Surrogate-model predictions

ML-predicted HSE06 run on beta-Ga2O3, one Li atom in an interstitial position next to the La-on-Ga substitution (remark: shallow levels aren't counted) finished: thermodynamic +2/+1 level above the valence band = 0.34 eV